Estimated by a model fitted to DFT

zinc-blende gallium(III) phosphide, Re_{Ga}–F_{P} pair
functional: ML-predicted HSE06
binding energy (positive if they attract) (F_P(+1) + Re_Ga(+1) → F_P–Re_Ga(+2)): 0.7 eV

InGaZnO₄ (IGZO) in P2/m, no. 10, P_{Ga}–Nb_{Zn} pair, ordered alloy phase
functional: surrogate HSE06
binding energy (positive if they attract) (Fermi level at the conduction band's bottom): 0.28 eV